Formula; Symmetry; Functional; Result
Sr2MgFeN; P4/mmm; ML-DFT (r2SCAN); interband ε2 (5 eV) 3.0
Al3V4Rh9O24; P21/c; ML-PBEsol+U; ionic permittivity 6